# Values estimated by a neural network for materials that may not exist (not simulated directly)

Ta₆Ni₃Bi₄Pt₃ in Pm
functional: ML-r2SCAN+rVV10
predicted band gap: 0.00 eV

Sn₅NiPt₄ in P4/mmm
functional: ML-r2SCAN meta-GGA
predicted band gap: 0.00 eV